Machine-learning estimates for known or invented materials

Q: What does ML-r²SCAN give for LiOH in P21/c?
A: The vibrational free energy at 50 K is 152.6 meV per atom.

Task: estimate the ML-r²SCAN result for CdEuSbF in P4/nmm.
Answer: vibrational free energy at 50 K 21.4 meV per atom

Q: What does ML-r²SCAN give for Li3Sr2SiSe4F3 in P-1?
A: The vibrational free energy at 50 K is 40.7 meV per atom.

Task: estimate the ML-r²SCAN result for Lu7TbTe12 in I2_12_12_1.
Answer: vibrational free energy at 50 K 16.7 meV per atom

Task: estimate the ML-r²SCAN result for OsAs2Se in Pnnm.
Answer: vibrational free energy at 50 K 35.4 meV per atom

Q: What does ML-r²SCAN give for Zn3CaO4 in Cm?
A: The vibrational free energy at 50 K is 57.1 meV per atom.

Task: estimate the ML-r²SCAN result for Ag5La in P6/mmm.
Answer: vibrational free energy at 50 K 16.5 meV per atom

Task: estimate the ML-r²SCAN result for TiCoZr in P-62m.
Answer: vibrational free energy at 50 K 32.8 meV per atom

Q: What does ML-r²SCAN give for zinc thioaluminate (ZnAl2S4) in Cmc2_1?
A: The vibrational free energy at 50 K is 48.9 meV per atom.

Q: What does ML-r²SCAN give for Sn3SeS2O12 in P21/c?
A: The vibrational free energy at 50 K is 80.6 meV per atom.

Task: estimate the ML-r²SCAN result for BaAlBO3Cl2 in P-62c.
Answer: vibrational free energy at 50 K 76.3 meV per atom

Task: estimate the ML-r2SCAN+rVV10 result for Hg6Sr4P23I2Br3 in C2/c.
Answer: vibrational free energy at 50 K 38.3 meV per atom

Q: What does ML-r2SCAN+rVV10 give for ammonium bromide (NH4Br) in P4/nmm?
A: The vibrational free energy at 50 K is 208.4 meV per atom.

Task: estimate the ML-r²SCAN result for SnSr2Se3F2 in Pnma.
Answer: vibrational free energy at 50 K 27.8 meV per atom

Q: What does ML-r2SCAN+U give for FeNiMg30O32 in P4/mmm?
A: The vibrational free energy at 50 K is 73.9 meV per atom.

Q: What does ML-r2SCAN+U give for ZrNbF6 in Fm-3m?
A: The vibrational free energy at 50 K is 47.5 meV per atom.